| crystal | symmetry | functional | resistivity ρ at 300 K [μΩ-cm] |
|---|---|---|---|
| YbZn2 | #119 | ML-PBEsol+SOC | 22.6 |
| RhIn5 | #51 | ML-PBEsol+SOC | 26.6 |
| Sc3Ti2CB8 | #6 | ML-DFT (r2SCAN) | 14.4 |
| HoGaH3 | #221 | ML-DFT (r2SCAN) | 19.4 |
| MgNiIn4 | #63 | ML-DFT (r2SCAN) | 14.5 |
| Zn4Ta3N7 | #146 | ML-DFT (r2SCAN) | 87 |
| SrFePdP | #129 | ML-DFT (r2SCAN) | 37.5 |
| Mo3TaN4 | #221 | ML-PBEsol+SOC | 29.3 |
| CaRh | Cmcm | ML-DFT (r2SCAN) | 18.7 |
| FeRh2Se4 | #86 | ML-DFT (r2SCAN) | 153 |
| La2Ru2Zn | #15 | ML-DFT (r2SCAN) | 116 |
| CoV3S8 | P63mc | ML-DFT (r2SCAN) | 148 |
| NaCaBe4Re2 | #100 | ML-DFT (r2SCAN) | 29.3 |
| Sr3Mg2Sn15 | #1 | ML-PBEsol+SOC | 87 |
| SrNiSi3 | #107 | ML-DFT (r2SCAN) | 19.1 |
| Sm5Ga6 | #65 | ML-DFT (r2SCAN) | 95 |